{"compound": "BeSi3O7", "space_group": "Cmcm", "method": "ML-r²SCAN", "estimated E_g [eV]": 6.2}
{"compound": "LiTi2AgSn2", "space_group": "I41/amd", "method": "ML-r2SCAN+rVV10", "estimated E_g [eV]": 0.0}
{"compound": "C8H8F6N2O4S2", "space_group": "Cc", "method": "ML-r2SCAN+rVV10", "estimated E_g [eV]": 4.9}
{"compound": "C2H7CeO8Se", "space_group": "P-1", "method": "ML-r2SCAN+rVV10", "estimated E_g [eV]": 1.0}
{"compound": "Os2OF8", "space_group": "C2/m", "method": "ML-r2SCAN+rVV10", "estimated E_g [eV]": 1.3}
{"compound": "Bi3PrC3", "space_group": "P-1", "method": "ML-r²SCAN", "remark": "4f levels left out", "estimated E_g [eV]": 0.0}
{"compound": "Y4Lu2Zn18Ru3", "space_group": "P-3m1", "method": "ML-r²SCAN", "estimated E_g [eV]": 0.0}
{"compound": "Rh3TiHf2", "space_group": "Immm", "method": "ML-r²SCAN", "estimated E_g [eV]": 0.0}
{"compound": "RhRuTaV", "space_group": "Pmmm", "method": "ML-r²SCAN", "estimated E_g [eV]": 0.0}
{"compound": "HgSn2I4", "space_group": "R-3m", "method": "ML-r2SCAN+rVV10", "estimated E_g [eV]": 1.7}
{"compound": "SrAu4As3", "space_group": "P4/mmm", "method": "ML-r²SCAN", "estimated E_g [eV]": 0.0}
{"compound": "CuSr11Ra24O36", "space_group": "Pm", "method": "ML-r2SCAN0", "estimated E_g [eV]": 3.6}
{"compound": "Pd6CaO12", "space_group": "R-3", "method": "ML-r²SCAN", "estimated E_g [eV]": 0.0}
{"compound": "C8H14O10S2", "space_group": "P21", "method": "ML-r2SCAN+rVV10", "estimated E_g [eV]": 5.1}
{"compound": "Al7In2Pt2", "space_group": "C2/m", "method": "ML-r²SCAN", "estimated E_g [eV]": 0.0}
{"compound": "Ag3In2Mg3Ce3Rb3S15", "space_group": "P-1", "method": "ML-r2SCAN+rVV10", "estimated E_g [eV]": 0.6}
{"compound": "PdK2Si3O9", "space_group": "P-1", "method": "ML-r2SCAN+U", "estimated E_g [eV]": 1.6}
{"compound": "NaTlCrGePd2S6", "space_group": "P21/m", "method": "ML-r2SCANh", "estimated E_g [eV]": 1.4}
{"compound": "AlPt2Na", "space_group": "Cmcm", "method": "ML-r2SCAN+rVV10", "estimated E_g [eV]": 0.0}
{"compound": "Mn6Fe2Cu10Ni5Pd", "space_group": "C2", "method": "ML-r²SCAN", "estimated E_g [eV]": 0.0}
{"compound": "Ga3CuSr", "space_group": "P-6m2", "method": "ML-r²SCAN", "estimated E_g [eV]": 0.0}
{"compound": "AuPt4Pd3AgZr3", "space_group": "Amm2", "method": "ML-r²SCAN", "estimated E_g [eV]": 0.0}
{"compound": "Hf3Lu6N10", "space_group": "Cmc21", "method": "ML-r2SCAN+D4", "estimated E_g [eV]": 0.6}
{"compound": "Sb4Te3Se3", "space_group": "Pmc21", "method": "ML-r2SCAN+rVV10", "estimated E_g [eV]": 0.6}